Learned estimates of DFT results for possibly hypothetical materials (not simulated directly)

According to ML-DFT-HSE06, nitrogen replacing oxygen (NO) in Y3O4Br [Cmcm] (remark: further charges may be stable) has an E(+/0) - E_VBM of 1.79 eV.
According to ML-r2SCAN with HSE06 band edges, a scandium-on-yttrium antisite defect (ScY) in Y3ScO6 [R-3] (remark: further charges may be stable) has an E(+/0) - E_VBM of 0.63 eV.
At the ML-DD-RSH-CAM level, niobium replacing titanium (NbTi) in MgTiO3 [R-3] (remark: further charges may be stable) shows an E(+/0) - E_VBM of 5.18 eV.
At the ML-r2SCAN with HSE06 band edges level, interstitial calcium (Ca_i) in CaTa2NiPtO8 [P1] (remark: further charges may be stable) shows an E(+/0) - E_VBM of 2.10 eV.
At the ML-DD-RSH-CAM level, Cl on O's site in Ba2Mg(BO3)2 [R-3m] (remark: further charges may be stable) shows an E(+/0) - E_VBM of 5.88 eV.
At the ML-DD-RSH-CAM level, fluorine replacing selenium (FSe) in Zr2N2Se [P63/mmc] (remark: further charges may be stable) shows an E(+/0) - E_VBM of 1.20 eV.
According to ML-DFT-HSE06, aluminum replacing indium (AlIn) in Ca3In2As4 [C2/c] (remark: further charges may be stable) has an E(+/0) - E_VBM of 0.01 eV.
At the ML-r2SCAN with HSE06 band edges level, an aluminum-on-antimony antisite defect (AlSb) in CuAl3Sb2Te2 [Pmc21] (remark: further charges may be stable) shows an E(+/0) - E_VBM of 0.17 eV.
At the ML-r2SCAN+rVV10 with HSE06 band edges level, a sulfur-on-mercury antisite defect (SHg) in HgGeS3 [P21/c] (remark: further charges may be stable) shows an E(+/0) - E_VBM of 0.73 eV.
At the ML-DD-RSH-CAM level, a nitrogen-site vacancy (VN) in SrZrN2 [I41/amd] (remark: further charges may be stable) shows an E(+/0) - E_VBM of 1.38 eV.
According to ML-DFT-HSE06, yttrium replacing lead (YPb) in Ca2Hf2SnPbSe6O3 [R3c] (remark: further charges may be stable) has an E(+/0) - E_VBM of 1.61 eV.
At the ML-DD-RSH-CAM level, an oxygen-site vacancy (VO) in ordered Hg0.4Zn0.6O [P21] (remark: further charges may be stable) shows an E(+/0) - E_VBM of 1.87 eV.
At the ML-r2SCAN with HSE06 band edges level, interstitial selenium (Se_i) in ordered MgSe0.75S0.25 [R3m] (remark: further charges may be stable) shows an E(+/0) - E_VBM of 0.64 eV.
According to ML-DFT-HSE06, interstitial Al in YAlO3 [R3c] (remark: further charges may be stable) has an E(+/0) - E_VBM of 6.29 eV.
According to ML-r2SCAN+rVV10 with HSE06 band edges, K on Se's site in Nb2Se9 [P-1] (remark: further charges may be stable) has an E(+/0) - E_VBM of 0.36 eV.
According to ML-r2SCAN with HSE06 band edges, antimony replacing germanium (SbGe) in Cu2ZnGeSe4 [I-42m] (remark: further charges may be stable) has an E(+/0) - E_VBM of 0.54 eV.